Estimates from a network trained on simulations for real and hypothetical materials:

Tc2VZr (No. 225) was studied in ML-DFT (r2SCAN), where its resistivity at 300 K equals 10.3 μΩ cm.